Estimates for ideal, clean interfaces

Formula	Functional	Remark	Work of separation [J/m²]
cubic Si(111) with a trigonal Sb<sub>2</sub>Te(0001) overlayer	ML-r²SCAN+rVV10	this method failed a lab check: work of separation	1.23
B2 YAg(110) with a hexagonal ScB<sub>2</sub>(10-11) overlayer	ML-r²SCAN+rVV10	-	2.49